Estimates from a network trained on simulations for real and hypothetical materials:

ML-DFT (r2SCAN) gives Al₂YNiCo₂Ga₂ (P4̄m2, no. 115) an interband ε2 (2 eV) of 15.6.

ML-DFT (r2SCAN) gives Ag₄In₃Ge₄ (P4/mmm, no. 123) an interband ε2 (2 eV) of 21.5.

ML-DFT (r2SCAN) gives Mn2ZnGa2 (P4/mbm) an interband ε2 (2 eV) of 22.7.

ML-DFT (r2SCAN) gives LaIrGe (P213) an interband ε2 (2 eV) of 20.9.

ML-DFT (r2SCAN) gives As3CaAu6Mo4 (Pm) an interband ε2 (2 eV) of 23.0.

ML-DFT (r2SCAN) predicts that CoMg₂Sc₂ (I4/mmm, no. 139) has an interband ε2 (2 eV) of 18.7.

ML-DFT (r2SCAN) predicts that Cu₇Ga₆Ti₁₀La (Pmmn, no. 59) has an interband ε2 (2 eV) of 22.3.

ML-DFT (r2SCAN) predicts that GaZnCuMn (Pmmm, no. 47) has an interband ε2 (2 eV) of 21.6.

ML-DFT (r2SCAN) gives Zn₃CoZr (P2₁/m, no. 11) an interband ε2 (2 eV) of 24.7.

ML-DFT (r2SCAN) gives MoTi₂Zr₃ (Cmmm, no. 65) an interband ε2 (2 eV) of 18.3.

ML-DFT (r2SCAN) gives Lu4AgO7 (C2/m) an interband ε2 (2 eV) of 0.322.

ML-DFT (r2SCAN) predicts that BiPt₂Ca₂ (C2/c, no. 15) has an interband ε2 (2 eV) of 15.4.

ML-DFT (r2SCAN) predicts that Sn₄Zn₃PdSr₂ (P4̄m2, no. 115) has an interband ε2 (2 eV) of 16.8.

ML-DFT (r2SCAN) gives AuSn₂Ag₃Mg₆La₃ (Cmmm, no. 65) an interband ε2 (2 eV) of 17.1.

ML-DFT (r2SCAN) gives Sc3Be2Ag2Sn8Bi3 (Cm) an interband ε2 (2 eV) of 26.5.

ML-DFT (r2SCAN) gives Ga₂Cu₂Sc (P4/nmm, no. 129) an interband ε2 (2 eV) of 11.3.